Approximate values: calculated results with some random noise added.

For Zr on the Si site neighboring a Na interstitial defect (Zr_Si–Na_i) in low quartz (SiO2), we find the approximate DFT-HSE06 binding energy Eb (neutral pair from neutral constituents, positive means attraction) to be 1.3 eV.
Within approximate DFT-HSE06, the migration barrier within the (0 0 1) plane for Ar interstitial migration in hexagonal BN (q=0) comes to 0.4 eV.
The approximate r2SCAN+rVV10 with HSE06 band edges value of the VBM of the bottom layer relative to the top layer for Sb2Te3 on BiBrTe (remark: this method failed a lab check: barrier for holes) is about -0.83 eV.
Estimated binding energy Eb (EF = Ev + Eg/2, positive means attraction) for Al on the Zr site neighboring La on the Zr site (AlZr–LaZr) in monoclinic ZrO2 (P2_1/c) (approximate DFT-HSE06): 0.43 eV.
